| Formula | Space group | Case | Method | Remark | Result |
|---|---|---|---|---|---|
| MgO16P2Ti2Zr3 | P21/m | - | ML-DFT (r2SCAN) | - | G 61 GPa |
| Au3Ga2La6Pd8 | Pmmn | - | ML-DFT (r2SCAN) | - | plasma frequency 2.77 eV |
| Hf3Al3C5(0001)/AlN(10-10) interface | - | - | ML-r2SCAN+rVV10 | this method failed a lab check | work per unit area to separate the interface into two free surfaces 2.39 J m⁻² |
| B6Ba2O13Zn2 | P-1 | - | ML-DFT (r2SCAN) | without LO-TO splitting | top zone-centre optical mode 1475 cm-1 |
| CoFePd4 | C2/m | - | ML-DFT (r2SCAN) | - | resistivity ρ at 300 K 4.7 μΩ·cm |
| AgRb2Sb | Cmcm | (011) slab | ML-r2SCAN+rVV10 | - | surface energy γ 0.34 J m⁻² |
| amorphous GaAsSeS (atomic ratio Ga:As:Se:S = 9:32:6:53) | - | - | ML-r2SCAN+D3 | a learned potential made the glass | energy of formation -0.17 eV/atom |
| CaO5SiTi | C2/c | (001) slab, from the bulk band edges | ML-DFT (r2SCAN) | - | ionisation energy 7.37 eV |
| BiLaO6Sr2 | P21/c | (100) slab | ML-r2SCAN+rVV10 | - | surface energy γ 1.12 J m⁻² |
| amorphous Si27Ge6.3O66.7 | - | - | ML-r2SCAN+rVV10 | a learned potential made the glass | modulus of elasticity 63 GPa |
| Ba6Ga2O12Te | C2/m | - | ML-r2SCAN, quasi-harmonic to first order | - | mean linear thermal expansion coefficient at 300 K from r2SCAN 12.3 ×10⁻⁶ K⁻¹ |
| Rh6WZr7 | R-3 | (14-50) slab | ML-DFT (r2SCAN) | - | WF 4.03 eV |
| Cu12Ge3S8 | Fm-3m | - | ML-hybrid DFT (HSE06) | - | heat of formation -0.18 eV/atom |
| CaMg2As2(0001) deposited on Sr4As2O(001) | - | - | ML-r2SCAN+rVV10 with HSE06 band edges | - | hole barrier from CaMg2As2 into Sr4As2O 0.34 eV |
| I4/mcm Ta2B(101) on Pna21 LiB3O5(100) | - | - | ML-r2SCAN+rVV10 with HSE06 band edges | this method failed a lab check | electron injection barrier 2.98 eV |
| AlHg2LaS4 | I-42m | - | ML-DFT (PBEsol) | - | G 16.4 GPa |
| BiCu2O4 | I41/a | (110) slab | ML-DFT (PBEsol) | - | WF 5.36 eV |
| P63mc BeO(11-20) on Fd-3m MgSc2S4(110) | - | - | ML-r2SCAN+rVV10 | this method failed a lab check | work per unit area to separate the interface into two free surfaces 0.52 J m⁻² |
| Mg3N4SiSr | I41/a | substitutional nickel impurity at the silicon site (Ni_Si) | ML-hybrid DFT (HSE06) | further charges may be stable | (+/0) charge transition level above the VBM 0.56 eV |
| C4H2CuN2O2 | P-1 | - | ML-DFT (r2SCAN) | - | estimated electronic band gap 1.42 eV |
| amorphous La18.8Sr13.4Si12.5O32.6N22.7 | - | - | ML-r2SCAN+rVV10 | a learned potential made the glass | modulus of elasticity 74 GPa |
| interface between crystalline TiAg and HfO2 | - | - | ML-DFT (r2SCAN) | a learned potential made the glass | unrelaxed W_sep 2.79 J m⁻² |
| TlTaF6 | P2/c | - | ML-hybrid DFT (HSE06) | - | estimated electronic band gap 6.43 eV |
| Zr3Ir/AlGaSb2(110) interface | - | - | ML-DFT (r2SCAN) | - | interfacial energy 0.02 J m⁻² |